Estimated by a model fitted to DFT

Within estimated DFT (r2SCAN), Ru migration by the vacancy mechanism in SiC (space group F-43m) (3C, on C's site, paired with a vacancy of C, charge -2) is found to have a migration barrier of 4.65 eV.